Estimates for ideal, clean interfaces

Within estimated r2SCAN+rVV10, the tetragonal pentatantalum trisilicide (110)/hexagonal tantalum disulfide (0001) interface is found to have a work per unit area to separate the interface into two free surfaces of 2.4 J m⁻².
the cubic manganese sulfide (100)/monoclinic HZO (001) [ferroelectric hafnia (100)] interface was studied in estimated r2SCAN+rVV10, where its work per unit area to separate the interface into two free surfaces equals 1.53 J m⁻².